Rough figures, taken from calculations and perturbed at random

The Ti_Al substitutional defect paired with Ge occupying one Al site at nearest-neighbour distance in corundum (Al2O3) was studied in approximate HSE06 (remark: some electrons of Ge_Al–Ti_Al(-3) may be the host's own), where its binding energy (positive if they attract) (Ge_Al(-2) + Ti_Al(-1) → Ge_Al–Ti_Al(-3)) equals -0.64 eV.
Within approximate HSE06, the F interstitial directly beside a single C interstitial in diamond cubic Si (Fd-3m) (remark: at or just beyond a band edge in HSE06) is found to have a transition level above valence band (+2/0) of 0.02 eV.
Within approximate HSE06, the Al_Hf-N_O complex in monoclinic HfO2 (P21/c) is found to have a binding energy (attraction positive) for Al_Hf(-1) + N_O(+4) → Al_Hf–N_O(+3) of 3.05 eV.
Within approximate HSE06, B on Al's site next to Li on Al's site in wurtzite AlN is found to have a pair binding energy for a Fermi level at mid-gap of -0.06 eV.